Estimates, from a fitted model

Columns: ML-estimated Debye temperature [K]; ML-estimated Young modulus [GPa]; ML-estimated bulk modulus B [GPa]; ML-estimated formation enthalpy [eV per atom]; ML-estimated hardness [GPa]
NaIn0.99Ga0.01Ge: 200, 40.3, 33.8, -0.22, 1.8
Co2La8Mo4: 160, 43.6, 48.1, -0.05, 2.3
S3Y: 300, 72, 54, -1.63, 3.2
Ba0.534Ca0.356Ir4P12: 400, 211, 162, -0.71, 12
CdCuGdTe3: 170, 48.8, 40.6, -0.85, 1.6
La3Sn2: 190, 68, 50.0, -0.82, 2.4
ScH20C4N: 340, 15.5, 9.7, -0.26, 1.4
Cd2Cl5Mg3: 250, 43.0, 34.0, -1.67, 1.1